Surrogate-model predictions

Task: estimate the ML-predicted r2SCAN+rVV10 result for cubic YRh2(110)/monoclinic Zn3Mo2O9(001) (remark: this method failed a lab check: work of separation).
Answer: work of separation 2.26 J/m²

Task: estimate the ML-predicted r2SCAN+rVV10 result for the BaWO4(001) (scheelite type)/K(110) interface (remark: this method failed a lab check: a work of adhesion's change between two substrates).
Answer: work of separation 0.46 J/m²

Task: estimate the ML-predicted r2SCAN+rVV10 result for C2/m As2Te3(100) on P4/nmm NdOCl(001).
Answer: work of separation 0.21 J/m²

Q: What does ML-predicted r2SCAN+rVV10 give for cubic LaCd(110)/tetragonal Nb3Si2(110)?
A: The work of separation is 3.06 J/m².

Task: estimate the ML-predicted r2SCAN+rVV10 result for Pm-3m PbTiO3(100) on P4mm BaTiO3(100).
Answer: work of separation 2.55 J/m²

Task: estimate the ML-predicted r2SCAN+rVV10 result for P-62m Yb3Si5(10-11) on Cmcm Pd3Te2(010).
Answer: work of separation 2.4 J/m²

Task: estimate the ML-predicted r2SCAN+rVV10 result for tetragonal ScPO4(110)/tetragonal InPS4(100).
Answer: work of separation 0.29 J/m²

Task: estimate the ML-predicted r2SCAN+rVV10 result for the ReB2(10−10) (rhenium diboride type)/AgMg(110) interface (remark: this method has passed no lab check, and failed one on pairs that react).
Answer: work of separation 3.04 J/m²

Q: What does ML-predicted r2SCAN+rVV10 give for the Mo2C(110) (ζ-Fe2N type)/Pt(111) interface (remark: this method has passed no lab check, and failed one on pairs that react)?
A: The work of separation is 4.54 J/m².

Q: What does ML-predicted r2SCAN+rVV10 give for cubic YNiBi(110)/tetragonal CuInSe2(110)?
A: The work of separation is 1.33 J/m².

Q: What does ML-predicted r2SCAN+rVV10 give for hexagonal NbAu2(11-20)/tetragonal LaOF(001) (remark: this method failed a lab check: work of separation)?
A: The work of separation is 1.29 J/m².

Task: estimate the ML-predicted r2SCAN+rVV10 result for P-3m1 HfS2(0001) on Pnma SrCaGe(001).
Answer: work of separation 0.93 J/m²

Q: What does ML-predicted r2SCAN+rVV10 give for hexagonal Os(10-11)/tetragonal TaNi2(001)?
A: The work of separation is 5.38 J/m².

Q: What does ML-predicted r2SCAN+rVV10 give for cubic PrH2(111)/tetragonal Gd2BiO2(101)?
A: The work of separation is 1.43 J/m².

Task: estimate the ML-predicted r2SCAN+rVV10 result for orthorhombic ZrSi2(001)/rhombohedral PtCoO2(0001).
Answer: work of separation 6.06 J/m²

Task: estimate the ML-predicted r2SCAN+rVV10 result for P63/mmc PtSn(10-11) on Fd-3m Si(110) (remark: this method failed a lab check: work of separation).
Answer: work of separation 2.61 J/m²